Within ML-r2SCAN with HSE06 band edges, a nitrogen atom occupying an oxygen lattice site (NO) in InCuO2 in #194 (remark: further charges may be stable) is found to have a (0/-1) charge transition level above the VBM of 0.66 eV.

A palladium atom occupying an indium lattice site (PdIn) in InF3 in #167 was studied in ML-r2SCAN with HSE06 band edges (remark: further charges may be stable), where its (0/-1) charge transition level above the VBM equals 4.75 eV.